Surrogate-model predictions for known or invented materials (not simulated directly):

Compound; Symmetry; Functional; Result
ZrNbPd6; P4/mmm; ML-DFT-r2SCAN; intraband plasma frequency 3.20 eV
monoclinic Ir2Ge5; C2/c, monoclinic; ML-DFT-r2SCAN; intraband plasma frequency 3.14 eV
tetragonal Ti5SnZn2; I4/mmm, tetragonal; ML-DFT-r2SCAN; intraband plasma frequency 2.67 eV
monoclinic Ca8InGa2; C2/m, monoclinic; ML-DFT-r2SCAN; intraband plasma frequency 1.65 eV
Y4Sc8Mn3Co8Si2; Amm2; ML-DFT-r2SCAN; intraband plasma frequency 1.59 eV
tetragonal TaMnSi2B4W8; P-4m2, tetragonal; ML-DFT-r2SCAN; intraband plasma frequency 3.48 eV
La3MgTi8; R3m; ML-DFT-r2SCAN; intraband plasma frequency 1.95 eV
orthorhombic EuNiNb2N4; Cmcm, orthorhombic; ML-DFT-r2SCAN; intraband plasma frequency 1.77 eV
trigonal PrTaCu2In; P3m1, trigonal; ML-r2SCAN, from the Fermi surface; directionally averaged Drude plasma energy 2.94 eV
orthorhombic Au3Ir2Ag; Fddd, orthorhombic; ML-DFT-r2SCAN; intraband plasma frequency 4.17 eV
cubic LuAg6O8; Fm-3m, cubic; ML-DFT-r2SCAN; intraband plasma frequency 1.92 eV
SrCa3Al2Pd2; P1; ML-DFT-r2SCAN; intraband plasma frequency 2.98 eV
PrZn2Ni2; I4/mmm; ML-DFT-r2SCAN; intraband plasma frequency 5.03 eV
Ni3Te2; P21/m; ML-r2SCAN+rVV10; intraband plasma frequency 3.35 eV
Ca6Nd4Sn5Ge18; Pm; ML-DFT-r2SCAN; intraband plasma frequency 2.54 eV
tetragonal Mn4In2Fe2Co2Pt7; P4/mbm, tetragonal; ML-DFT-r2SCAN; intraband plasma frequency 4.10 eV
monoclinic Ag2La; C2/m, monoclinic; ML-DFT-r2SCAN; intraband plasma frequency 3.63 eV
orthorhombic La2O; Cmcm, orthorhombic; ML-r2SCAN+rVV10; intraband plasma frequency 3.40 eV
Ca3La3Hf2Rh16; I4/mmm; ML-DFT-r2SCAN; intraband plasma frequency 3.42 eV
Sc3GeTe2; P-3m1; ML-r2SCAN+rVV10; intraband plasma frequency 3.35 eV
tetragonal Sc2ZrSn; P4/mmm, tetragonal; ML-DFT-r2SCAN; intraband plasma frequency 3.24 eV
monoclinic La3Sr2Ca2; C2/m, monoclinic; ML-DFT-r2SCAN; intraband plasma frequency 1.65 eV
Sc3RuAl2; P4/mmm; ML-DFT-r2SCAN; intraband plasma frequency 3.65 eV
tetragonal Ni20Pd5Pt15Rh8; I4/mmm, tetragonal; ML-DFT-r2SCAN; intraband plasma frequency 4.82 eV